Predictions of a model fitted to DFT for known or invented materials (not first-principles results):

ML-r2SCAN+rVV10 predicts that TeO (Pmn21) has a zero point energy of 46.6 meV/atom.
ML-r2SCAN predicts that K₅Sc₃F₁₄ (P4/mnc, no. 128) has a zero point energy of 43.7 meV/atom.
ML-r2SCAN predicts that MgTb₂S₄ (Pnma, no. 62) has a zero point energy of 36.6 meV/atom.
ML-r2SCAN+rVV10 predicts that Ba2AgP (Fm-3m) has a zero point energy of 17.4 meV/atom.
ML-r2SCAN gives CaGa₂O₄ (P4₁22, no. 91) a zero point energy of 67.5 meV/atom.
ML-r2SCAN+rVV10 gives CaV₂O₂F₈ (P1̄, no. 2) a zero point energy of 63.2 meV/atom.
ML-r2SCAN+rVV10 predicts that Ba2LaGaS5 (P-1) has a zero point energy of 31.5 meV/atom.
ML-r2SCAN gives Bi₂MgThO₆ (R3, no. 146) a zero point energy of 51.9 meV/atom.
ML-r2SCAN gives NaSr₃RuO₆ (R3̄c, no. 167) a zero point energy of 54.5 meV/atom.
ML-r2SCAN predicts that Li₂PaWS₆ (P1̄, no. 2) has a zero point energy of 39.6 meV/atom.
ML-r2SCAN+U predicts that NiMnAsO6 (Amm2) has a zero point energy of 79 meV/atom.
ML-r2SCAN+rVV10 gives AgGaSiTe₄ (I4̄, no. 82) a zero point energy of 26.0 meV/atom.
ML-r2SCAN gives In₅GaRh₂F₁₈ (P2₁, no. 4) a zero point energy of 47.4 meV/atom.
ML-r2SCAN+rVV10 gives GeSb₄Te₆C (P3̄m1, no. 164) a zero point energy of 24.3 meV/atom.
ML-r2SCAN gives K₂Dy₂Se₃S (R3̄m, no. 166) a zero point energy of 24.9 meV/atom.
ML-r2SCAN gives Y₆NiSi₂Se₁₄ (Pca2₁, no. 29) a zero point energy of 29.6 meV/atom.